Q: What does ML-r²SCAN+D3 give for a-Ge₃₉Sb₅Se₄₀Si₄Te₁₂ (remark: a learned potential made the glass)?
A: The predicted Eg (without band tails) is 1.35 eV.

Task: estimate the ML-HSE06 hybrid DFT result for amorphous Mg42Si41Al17 oxide (remark: a learned potential made the glass).
Answer: predicted energy gap including band tails 5.34 eV